# Neural-network predictions for real and hypothetical materials (not first-principles results)

With ML-r²SCAN+rVV10, we obtain for glassy Se-Al-Si (13 at.% Al and 5 at.% Si, balance Se) (remark: a learned potential made the glass) an elastic modulus (E) of 15.4 GPa.
With ML-r²SCAN+rVV10, we obtain for amorphous La51Sc49 oxynitride with 10% N (remark: a learned potential made the glass) an elastic modulus (E) of 99 GPa.
With ML-r²SCAN+rVV10, we obtain for glassy Si-Se-In (37 at.% Se and 20 at.% In, balance Si) (remark: a learned potential made the glass) an elastic modulus (E) of 45.0 GPa.
Calculations on glassy Ge-Se-Te (24 at.% Se and 20 at.% Te, balance Ge) with ML-r²SCAN+rVV10 (remark: a learned potential made the glass) yield an elastic modulus (E) of 35.5 GPa.
With ML-r²SCAN+rVV10, we obtain for amorphous Zn50As23Si17In10 oxide (remark: a learned potential made the glass) an elastic modulus (E) of 79 GPa.
With ML-r²SCAN+rVV10, we obtain for amorphous Sb46Te26Se28 (remark: a learned potential made the glass) an elastic modulus (E) of 21.1 GPa.
Calculations on glassy SiYAlON (22 at.% Si, 8.2 at.% Y, 7.1 at.% Al, 53.9 at.% O and 8.8 at.% N) with ML-r²SCAN+rVV10 (remark: a learned potential made the glass) yield an elastic modulus (E) of 105 GPa.
Calculations on melt-quenched amorphous Co-Fe-B-Sc (14 at.% Fe, 8 at.% B and 7 at.% Sc, balance Co) with ML-r2SCAN (remark: a learned potential made the glass; the modulus is about 15% above a fully relaxed glass's) yield an elastic modulus (E) of 145 GPa.